Estimates for ideal, clean interfaces

Cu₂HgGeS₄(001) (I4̄2m)/potassium azide (112) (I4/mcm) interface by surrogate r2SCAN+rVV10 -> ideal work of separation 0.47 J/m²
copper(100) (Fm3̄m)/zinc sulfide (0001)A (P6₃mc) interface by surrogate r2SCAN+rVV10 (remark: this method failed a lab check: work of separation) -> ideal work of separation 1.54 J/m²
platinum silicide (011) (Pnma)/silver zinc tin sulfide (103) (I4̄2m) interface by surrogate r2SCAN+rVV10 (remark: this method failed a lab check: work of separation) -> ideal work of separation 1.4 J/m²
I-4 Ti3Ge(101) on F-43m ScPdSb(110) by surrogate r2SCAN+rVV10 (remark: this method failed a lab check: work of separation) -> ideal work of separation 2.43 J/m²
Ag₂ZnSiS₄(010) (Pc)/magnesium metagermanate (110) (C2/c) interface by surrogate r2SCAN+rVV10 -> ideal work of separation 0.5 J/m²
tantalum hemicarbide (011̄1) (P3̄m1)/iron platinum (100) (P4/mmm) interface by surrogate r2SCAN+rVV10 -> ideal work of separation 5.02 J/m²
P4/mmm NbIr(110) on Cmcm YGe3(001) by surrogate r2SCAN+rVV10 -> ideal work of separation 3.84 J/m²
titanium aluminide (101) (P4/mmm)/molybdenum trioxide (100) (Pnma) interface by surrogate r2SCAN+rVV10 (remark: this method failed a lab check: work of separation) -> ideal work of separation 3.32 J/m²
P3121 BeF2(10-11) on P42/mnm SnO2(110) by surrogate r2SCAN+rVV10 -> ideal work of separation 1.33 J/m²
sodium iodide (100) (Fm3̄m)/ScNiSb(110) (F4̄3m) interface by surrogate r2SCAN+rVV10 -> ideal work of separation 0.46 J/m²
dititanium nitride (110) (P4₂/mnm)/tellurium(101̄0) (P3₁21) interface by surrogate r2SCAN+rVV10 (remark: this method failed a lab check: work of separation) -> ideal work of separation 3.39 J/m²
Pm-3m ThTe(100) on P4/nmm ZrS(001) by surrogate r2SCAN+rVV10 -> ideal work of separation 1.89 J/m²
BaNbO₃(110) (Pm3̄m)/niobium tetratelluride (100) (P4/mcc) interface by surrogate r2SCAN+rVV10 -> ideal work of separation 0.95 J/m²
silicon ditelluride (0001) (P3̄m1)/divanadium carbide (010) (Pbcn) interface by surrogate r2SCAN+rVV10 -> ideal work of separation 2.62 J/m²
nickel monosilicide (210)–beryllium(0001) interface by surrogate r2SCAN+rVV10 (remark: this method has passed no lab check, and failed one on pairs that react) -> ideal work of separation 2.98 J/m²
Pm-3n Cr3Si(110) on Im-3m Ta(100) by surrogate r2SCAN+rVV10 -> ideal work of separation 5.24 J/m²